Estimates for ideal, clean interfaces

Calculations on the tetragonal PrOCl(001)/cubic IrAs3(100) interface with estimated r2SCAN+rVV10 yield a separation work of 0.4 J/m2.
Calculations on the hexagonal SrAs(10-10)/tetragonal SrZnF4(101) interface with estimated r2SCAN+rVV10 yield a separation work of 1.6 J/m2.
With estimated r2SCAN+rVV10, we obtain for P-421c Pd4S(100) on I4/mmm KAgO(101) (remark: this method failed a lab check: work of separation) a separation work of 1.2 J/m2.
With estimated r2SCAN+rVV10, we obtain for Cmc21 Si2N2O(110) on I41/a CaMoO4(101) a separation work of 1.1 J/m2.
With estimated r2SCAN+rVV10, we obtain for Ru(0001) on Ti-ended Ti2AlC(0001) (211 MAX structure) (remark: this method has passed no lab check, and failed one on pairs that react) an ideal work of separation (W_sep) of 5.6 J/m2.
Calculations on Cmcm InI(010) on Fm-3m ZrO2(110) with estimated r2SCAN+rVV10 yield a separation work of 0.7 J/m2.
With estimated r2SCAN+rVV10, we obtain for the orthorhombic ZrPtGe(101)/orthorhombic Ru2Si(001) interface a separation work of 3.9 J/m2.
Calculations on the tetragonal Mo3B2(100)/tetragonal NiF2(110) interface with estimated r2SCAN+rVV10 (remark: this method failed a lab check: work of separation) yield a separation work of 1.6 J/m2.
Calculations on the orthorhombic HfSi(110)/cubic K3OI(110) interface with estimated r2SCAN+rVV10 (remark: this method failed a lab check: work of separation) yield a separation work of 1.6 J/m2.
With estimated r2SCAN+rVV10, we obtain for the hexagonal ZrTe(10-11)/hexagonal K3P(10-10) interface (remark: this method failed a lab check: work of separation) a separation work of 0.8 J/m2.
With estimated r2SCAN+rVV10, we obtain for the orthorhombic TiGe2(111)/cubic HoTl(110) interface a separation work of 2 J/m2.
Calculations on the cubic Pt(111)/orthorhombic Ru2Si(010) interface with estimated r2SCAN+rVV10 yield a separation work of 4.5 J/m2.